Estimated by a model fitted to DFT

1. tetragonal Ni3P(110)/hexagonal BN(0001) junction: ML-estimated r2SCAN+rVV10 (remark: this method failed a lab check: work of separation) work of separation 0.4 J/m²
2. hexagonal Ti(0001)/cubic SrCl2(111) junction: ML-estimated r2SCAN+rVV10 (remark: this method failed a lab check: work of separation) work of separation 0.6 J/m²